These calculated values have been blurred a little, so none is exact

approximate HSE06 run on zinc-blende InP [F-43m], V_In defect directly beside the P monovacancy finished: E(+1/0) − E_VBM = 0.59 eV
approximate HSE06 run on wurtzite AlN, Hf on Al's site next to Ti on Al's site finished: (+1/0) level measured from the valence band maximum = 3.78 eV
approximate HSE06 run on α-quartz SiO2, substitutional B on the Si sublattice beside B replacing a Si atom (remark: the host may rearrange around B_Si–B_Si(0)) finished: energy of the 0/-1 transition above the valence band top = 3.14 eV
approximate HSE06 run on α-Al2O3 [R-3c], one N atom in place of a host O atom paired with the Si_Al substitutional defect at nearest-neighbour distance (remark: N_O–Si_Al(+4) may not be converged) finished: location of ε(+4/+3) above the valence band edge = 1.13 eV
approximate HSE06 run on bixbyite In2O3, nearest-neighbor pair of a vacancy on the In site and substitutional Zr on the In sublattice (remark: Zr_In–v_In(+2) can rearrange into a lower defect; the host may rearrange around Zr_In–v_In(+2); the host may rearrange around Zr_In–v_In(+1)) finished: +2/+1 ionization level above the VBM = 0.37 eV
approximate HSE06 run on zircon-type ZrSiO4, oxygen vacancy beside aluminum in place of one silicon atom finished: ε(-1/-2) above the valence band maximum = 6.31 eV
approximate HSE06 run on β-Ga2O3, In replacing a Ga atom paired with a vacancy on the Ga site (remark: In_Ga–v_Ga can rearrange into a lower defect) finished: energy of the -1/-2 transition above the valence band top = 2.06 eV
approximate HSE06 run on cubic AlAs, Si on Al's site next to a vacancy of As (remark: Si_Al–v_As can rearrange into a lower defect) finished: ε(0/-1) referenced to the valence band edge = 1.88 eV